## FeCuGe (001) surface [P4/nmm]
ML-r2SCAN results
surface energy: 1.18 J m-2

## Sr2Ir2Cu [Immm]
ML-r2SCAN results
ΔE_f: -0.25 eV per atom

## C16H10N4O8Zn2 (100) surface [P2_1/c]
ML-r2SCAN results
ionization energy: 6.30 eV

## Pd3Sn/a-ZrO2
ML-r2SCAN results
remark: a learned potential made the glass
unrelaxed work of separation: 0.76 J m-2

## Ca3LaSe4 [Cmmm]
ML-r²SCAN+rVV10 results
estimated energy band gap: 0.00 eV

## MgGa2Se4(0001) (R-3m) covered by tetragonal Nb5Ge3(211)
ML-r²SCAN+rVV10 results
remark: this method failed a lab check
work of separation: 0.85 J m-2

## Pt2Mg3 (11-20) surface [P-3m1]
ML-r2SCAN results
surface energy: 1.22 J m-2

## Na3InO3 [P21/c]
ML-r2SCAN results
remark: without LO-TO splitting
highest-frequency Γ mode without LO–TO splitting: 611 1/cm